Estimated by a model fitted to DFT

HfO2 (Pca21), Cd on Hf's site next to Ti on Hf's site | ML-estimated DFT-HSE06 | Eb (energy released on pairing) for neutral pair from neutral constituents: 0.39 eV